Estimates from a network trained on simulations for known or invented materials.

AlCu3Fe2O6 (C2/m) by ML-DD-RSH-CAM with spin-orbit coupling → estimated band gap E_g 2.7 eV
CaTiO3 (010) on a CuGaSe2 (101) substrate by ML-r2SCAN+rVV10 with HSE06 band edges → valence band discontinuity ΔE_v (positive if higher in CaTiO3) -2.4 eV
CuGe3Mo5Y (C2/m), (31-1) facet by ML-DFT-r2SCAN → surface energy σ 1.9 J/m²
AgCrZn6 (P4/mmm) by ML-DFT-r2SCAN → bulk modulus K 96 GPa